Estimated by a model fitted to DFT

P4/mmm CoPt(100) on Cmcm NiB(010) by surrogate r2SCAN+rVV10 -> work of separation W_sep 3.6 J/m2
BiOF(001)/LaCuO2(01-12) by surrogate r2SCAN+rVV10 -> work of separation W_sep 0.8 J/m2
Ru4Si3(001)/Ho(10-10) by surrogate r2SCAN+rVV10 -> work of separation W_sep 3.9 J/m2
I4/mmm TiAl3(001) on P-3m1 AgScSe2(10-14) by surrogate r2SCAN+rVV10 (remark: this method failed a lab check: work of separation) -> work of separation W_sep 1.9 J/m2
MnGa(001)/CaMg2As2(10-11) by surrogate r2SCAN+rVV10 (remark: this method failed a lab check: work of separation) -> work of separation W_sep 1.4 J/m2
NdSe(100)/BaZnOS(010) by surrogate r2SCAN+rVV10 (remark: this method failed a lab check: work of separation) -> work of separation W_sep 0.7 J/m2
ScPt(110)/NdRhO3(001) by surrogate r2SCAN+rVV10 (remark: this method failed a lab check: work of separation) -> work of separation W_sep 3.6 J/m2
Cu3Au(100)/Gd2Ti2O7(100) by surrogate r2SCAN+rVV10 (remark: this method failed a lab check: work of separation) -> work of separation W_sep 1.1 J/m2
LaCd(100)/NbC(100) by surrogate r2SCAN+rVV10 -> work of separation W_sep 2.1 J/m2
TbAs(100)/MoSi2(101) by surrogate r2SCAN+rVV10 -> work of separation W_sep 1.7 J/m2
Au(110)/RbNdO2(10-14) by surrogate r2SCAN+rVV10 (remark: this method failed a lab check: work of separation) -> work of separation W_sep 1 J/m2
TiB2(10-12)/YbHg(110) by surrogate r2SCAN+rVV10 -> work of separation W_sep 2.6 J/m2
P63/mmc Ho(10-10) on Fmmm Cs2P3(001) by surrogate r2SCAN+rVV10 (remark: this method failed a lab check: work of separation) -> work of separation W_sep 0.5 J/m2
Rh(111) on BaWO4(101) (scheelite structure) by surrogate r2SCAN+rVV10 (remark: this method failed a lab check: a work of adhesion's change between two substrates) -> work of separation W_sep 0.7 J/m2
P3121 B2O3(01-11) on P-3m1 BaMg2As2(10-11) by surrogate r2SCAN+rVV10 -> work of separation W_sep 0.7 J/m2
MoP(0001)/Nb(100) by surrogate r2SCAN+rVV10 -> work of separation W_sep 4.9 J/m2
V3S(101)/tetragonal MoO2(100) by surrogate r2SCAN+rVV10 -> work of separation W_sep 3 J/m2
Fm-3m Cu(100) on P6222 TaGe2(0001) by surrogate r2SCAN+rVV10 -> work of separation W_sep 3.3 J/m2
P63/mmc NiSb(10-10) on Pm-3m Cu3Au(100) by surrogate r2SCAN+rVV10 -> work of separation W_sep 2.1 J/m2
Au(100)/LaCuO2(01-12) by surrogate r2SCAN+rVV10 (remark: this method failed a lab check: work of separation) -> work of separation W_sep 1.1 J/m2
Ti3Ge(110)/ScGe2(010) by surrogate r2SCAN+rVV10 -> work of separation W_sep 3 J/m2
CrO2(101)/TiO2(100) (P42/mnm) by surrogate r2SCAN+rVV10 (remark: this method failed a lab check: work of separation) -> work of separation W_sep 0.5 J/m2
Li2CeP2(0001)/BaMg2Sb2(0001) by surrogate r2SCAN+rVV10 -> work of separation W_sep 0.6 J/m2
BaS3(100)/Ca2GeO4(101) by surrogate r2SCAN+rVV10 -> work of separation W_sep 0.9 J/m2